## monoclinic CsIn(TeO₃)BrI (P2₁/c), temperature: 300
ML-r²SCAN results
isotopically pure average lattice thermal conductivity at room temperature (r2SCAN, BTE): 0.4 W/(m K)

## Ba4As2Se (Cc), temperature: 300
ML-r²SCAN results
isotopically pure average lattice thermal conductivity at room temperature (r2SCAN, BTE): 0.9 W/(m K)

## In2SnO4 (P212121), at 300 K
ML-r²SCAN+rVV10 results
monoisotopic lattice thermal conductivity: 2.8 W/(m K)

## monoclinic Mg₃B₂H₂O₇ (P2₁), temperature: 300
ML-r²SCAN results
isotopically pure average lattice thermal conductivity at room temperature (r2SCAN, BTE): 8 W/(m K)

## triclinic Zr₂Ga₂H₃Pd₃F₂₈ (P-1), calculated at 300 K
ML-r²SCAN results
monoisotopic lattice thermal conductivity: 1.4 W/(m K)

## Ga3B4RhO12 (P1), at 300 K
ML-r²SCAN+U results
monoisotopic lattice thermal conductivity: 16 W/(m K)

## tetragonal La₂ZnNiS₆ (P4/mnc)
ML-r²SCAN results
isotopically pure average lattice thermal conductivity at room temperature (r2SCAN, BTE): 2.5 W/(m K)

## hexagonal scandium oxysulfide (Sc₂O₂S) (P6₃/mmc)
ML-r²SCAN results
isotopically pure average lattice thermal conductivity at room temperature (r2SCAN, BTE): 16 W/(m K)

## triclinic NaZn₂Ga₃S₇ (P-1)
ML-r²SCAN+rVV10 results
isotopically pure average lattice thermal conductivity at room temperature (r2SCAN, BTE): 2.4 W/(m K)

## cubic Na₂Mg₂P₃O₉N (I-43d)
ML-r²SCAN results
isotopically pure average lattice thermal conductivity at room temperature (r2SCAN, BTE): 2.3 W/(m K)

## orthorhombic Li₁₂Y₇NbO₁₉ (Cmcm)
ML-r²SCAN results
isotopically pure average lattice thermal conductivity at room temperature (r2SCAN, BTE): 4 W/(m K)

## monoclinic Mn₂HfSe₄ (C2/m), calculated at 300 K
ML-r²SCAN+rVV10 results
monoisotopic lattice thermal conductivity: 1.7 W/(m K)

## Ca2GeP2 (P21/c), at 300 K
ML-r²SCAN+rVV10 results
monoisotopic lattice thermal conductivity: 4 W/(m K)

## ZnSiAs2 (I-42d), at 300 K
ML-r²SCAN results
monoisotopic lattice thermal conductivity: 23 W/(m K)

## TlPH2Se2 (C2/m)
ML-r²SCAN+rVV10 results
isotopically pure average lattice thermal conductivity at room temperature (r2SCAN, BTE): 0.5 W/(m K)

## K5Ge2Se5 (P-1)
ML-r²SCAN results
isotopically pure average lattice thermal conductivity at room temperature (r2SCAN, BTE): 0.5 W/(m K)